ML estimates (not calculations)

Calculations on trigonal AlPuSe3 (#162) with ML-r2SCAN+D4 yield a predicted least direct gap of 0.51 eV.
With ML-r2SCAN+rVV10, we obtain for triclinic C16H11F3Sn2S3 (#2) a predicted least direct gap of 1.97 eV.